Within ML-HSE06 on a learned potential's paths, Mo vacancy diffusion in Ga6MoO12 in R-3 (ion charge: 3, path: the easiest) is found to have a migration barrier of 2.66 eV.
MnTe2O5 in Pbcn was studied in ML-r2SCAN+U and HSE06, where its static dielectric constant equals 13.9.
NbTiRu2 in Fm-3m was studied in ML-DFT (r2SCAN), where its shear modulus equals 82 GPa.
Within ML-r2SCAN+rVV10, Y62C22N16 glass (mass density 2.588 g cm⁻³) (remark: a learned potential made the glass) is found to have a Young's modulus of 89 GPa.
Within ML-r2SCAN+rVV10, double-layer Mg3Ge2O5(OH)4 (remark: this method failed a lab check) is found to have a work of separation of 0.348 J/m².
Within an ML model of a dielectric-dependent hybrid+SOC, a β-(AlxGa1−x)2O3 (x = 0.375)/β-(AlxGa1−x)2O3 (x = 0.625) heterostructure on β-AlGaO3(010) (remark: this method failed a lab check) is found to have a hole barrier from the first layer into the second of 0.09 eV.
Within an ML model of a dielectric-dependent hybrid+SOC, Sr0.5Ca0.5ZrO3/Y0.5Bi0.5ScO3 on CaHf0.5Sn0.5O3(001) (remark: this method failed a lab check) is found to have a hole barrier from the first layer into the second of -1.48 eV.
Within ML-r2SCAN+rVV10 with HSE06 band edges, Ge2Sb2Te5(0001) [P-3m1] deposited on NaBiO3(0001) [R-3] is found to have a valence offset (film less substrate) of 2.52 eV.
Within ML-DFT (r2SCAN), the Yb/ZnO(000-1) metal-semiconductor junction is found to have an interface energy of -7.03 J/m².
A neutral Ge vacancy in orthorhombic Ca2Ge (at the Ge-rich extreme) was studied in ML-DFT (r2SCAN), where its formation energy equals 3.16 eV.
Within ML-r2SCAN+rVV10, the (010) surface plane of Ba2N2Te in Ibam (from the bulk band edges) is found to have an ionization potential of 3.07 eV.
an In(001) contact to WS2 monolayer was studied in ML-r2SCAN+rVV10, where its unrelaxed work of separation equals 0.38 J/m².